Q: What does ML-r2SCAN+rVV10 give for amorphous Ge94Co6 oxide (remark: a learned potential made the glass)?
A: The formation energy relative to the pure elements is -1.72 eV atom⁻¹.